Surrogate-model predictions for possibly hypothetical materials:

[ML-r2SCAN] a-Hf₂₀.₆Zn₁₉O₆₀.₃ (remark: a learned potential made the glass): static dielectric constant = 17